## Zr3TiZn8 [R3m]
ML-r²SCAN results
ΔEf with SOC: -0.32 eV/atom

## trigonal Ni₁₁O₂₁Ta₄ [#165]
ML-r2SCAN+U results
ΔEf with SOC: -1.97 eV/atom

## tetragonal CoNiPd₂ [#123]
ML-r²SCAN results
ΔEf with SOC: 0.03 eV/atom

## trigonal KMnO₆Pu [#149]
ML-r²SCAN results
ΔEf with SOC: -2.32 eV/atom

## Sr2CeNiS5 [Cmc21]
ML-r2SCAN+rVV10 results
ΔEf with SOC: -1.86 eV/atom

## tetragonal AlIr₂LaMg [#119]
ML-r²SCAN results
ΔEf with SOC: -0.74 eV/atom

## trigonal MoN₂O₉Si₂ [#149]
ML-r²SCAN results
ΔEf with SOC: -1.69 eV/atom

## tetragonal Ag₇V [#123]
ML-r²SCAN results
ΔEf with SOC: 0.07 eV/atom

## orthorhombic CeClS [#61]
ML-r2SCAN+rVV10 results
ΔEf with SOC: -2.56 eV/atom

## rhombohedral Ga₇LaSb₁₅Zr₃₅ [#160]
ML-r²SCAN results
ΔEf with SOC: -0.70 eV/atom

## Zr2Ta3Co [R-3m]
ML-r²SCAN results
ΔEf with SOC: -0.09 eV/atom

## orthorhombic Y₅Zr₄ [#62]
ML-r²SCAN results
ΔEf with SOC: 0.06 eV/atom

## Co2PdSn [P4/mmm]
ML-r²SCAN results
ΔEf with SOC: -0.01 eV/atom

## La3Y3Ni14Ir8 [Pmm2]
ML-r²SCAN results
ΔEf with SOC: -0.44 eV/atom

## Ti25In6Pd9 [C2/m]
ML-r²SCAN results
ΔEf with SOC: -0.37 eV/atom

## Y5Al12Ga5Ag7 [I4/mcm]
ML-r²SCAN results
ΔEf with SOC: -0.39 eV/atom

## tetragonal ordered SrAl₃.₅Ga₀.₅ [#115]
ML-r²SCAN results
ΔEf with SOC: -0.30 eV/atom

## monoclinic MgPdSr₄ [#12]
ML-r²SCAN results
ΔEf with SOC: -0.19 eV/atom

## Na2MnPuS4 [P2/m]
ML-r²SCAN results
ΔEf with SOC: -1.56 eV/atom

## tetragonal SnSr₂Zn₇ [#115]
ML-r²SCAN results
ΔEf with SOC: -0.29 eV/atom

## tetragonal Ho₂NiRh₃Sn₄ [#115]
ML-r²SCAN results
ΔEf with SOC: -0.63 eV/atom

## trigonal CoHf₂Pd [#147]
ML-r²SCAN results
ΔEf with SOC: -0.48 eV/atom

## orthorhombic La₆MgNi₁₆Sn [#38]
ML-r²SCAN results
ΔEf with SOC: -0.28 eV/atom

## monoclinic bismuth telluride [#8]
ML-r2SCAN+rVV10 results
ΔEf with SOC: -0.18 eV/atom